Predictions of a model fitted to DFT for materials that may not exist (not calculations).

## NaLi5Sr3Fe3Al3As8P (space group Pmmn)
ML-PBEsol results
modulus of rigidity (G): 40 GPa